{"formula": "tetragonal ZnGeAs2(110) with a tetragonal HfSiO4(101) overlayer", "xc": "ML-r2SCAN+rVV10 with HSE06 band edges", "valence offset (film less substrate) [eV]": -2.92}